Output of a DFT surrogate for real and hypothetical materials (not simulated directly).

| formula | theory | density [g/cm³] |
|---|---|---|
| amorphous Sc57Si30Sr13 oxide | an ML model of a learned potential | 3.52 |
| amorphous Sb85Ta10Mg5 oxynitride with 21% N | an ML model of a learned potential | 5.34 |